Surrogate-model predictions

estimated r²SCAN+rVV10 gives the ZnO(11−20)–Ga(010) interface (remark: this method failed a lab check: a work of adhesion's change between two substrates) a work of separation W_sep of 1.38 J m⁻².

estimated r²SCAN+rVV10 gives a Zr₃Te(110) [I-4]/NbAu₂(10-11) [P6/mmm] junction a work of separation W_sep of 3.8 J m⁻².

estimated r²SCAN+rVV10 gives a Ta₂C(01-11) [P-3m1]/YAg(100) [Pm-3m] junction a work of separation W_sep of 2.86 J m⁻².

estimated r²SCAN+rVV10 predicts that a Ni₂In₃(0001) [P-3m1]/PdCoO₂(0001) [R-3m] junction has a work of separation W_sep of 3.6 J m⁻².

estimated r²SCAN+rVV10 gives Cmcm ZrGe2(010) on P-3m1 PtSe2(0001) a work of separation W_sep of 1.36 J m⁻².

estimated r²SCAN+rVV10 gives an Al(111) [Fm-3m]/W(110) [Im-3m] junction a work of separation W_sep of 4.18 J m⁻².

estimated r²SCAN+rVV10 predicts that a ScAlO₃(100) [Pnma]/In₂O₃(110) [Ia-3] junction has a work of separation W_sep of 2 J m⁻².

estimated r²SCAN+rVV10 predicts that an YbHg(110) [Pm-3m]/PbSe(110) [Fm-3m] junction (remark: this method failed a lab check: work of separation) has a work of separation W_sep of 1.42 J m⁻².

estimated r²SCAN+rVV10 predicts that Fm-3m NdTe(100) on P42/n Nb3Si(100) has a work of separation W_sep of 1.99 J m⁻².

estimated r²SCAN+rVV10 predicts that an In(001) [I4/mmm]/TiNb₃O₆(10-11) [R-3] junction (remark: this method failed a lab check: work of separation) has a work of separation W_sep of 0.65 J m⁻².

estimated r²SCAN+rVV10 gives an YPt₂(111) [Fd-3m]/GaS(0001) [P6₃/mmc] junction (remark: this method failed a lab check: work of separation) a work of separation W_sep of 1.05 J m⁻².

estimated r²SCAN+rVV10 gives a Ta(110) [Im-3m]/CsF(100) [Fm-3m] junction (remark: this method failed a lab check: work of separation) a work of separation W_sep of 0.56 J m⁻².

estimated r²SCAN+rVV10 gives a Nb₃Sn(111) [Pm-3n]/Si₃N₄(0001) [P6₃/m] junction (remark: this method failed a lab check: work of separation) a work of separation W_sep of 3.66 J m⁻².

estimated r²SCAN+rVV10 predicts that a Ta₂Se(001) [P4/nmm]/LaOBr(001) [P4/nmm] junction (remark: this method failed a lab check: work of separation) has a work of separation W_sep of 0.26 J m⁻².

estimated r²SCAN+rVV10 predicts that a Ca(110) [Fm-3m]/Fe₃Al(100) [Fm-3m] junction has a work of separation W_sep of 2.09 J m⁻².

estimated r²SCAN+rVV10 gives a PbTiO₃(210) [P4mm]/CoCr₂O₄(100) [Fd-3m] junction a work of separation W_sep of 2.32 J m⁻².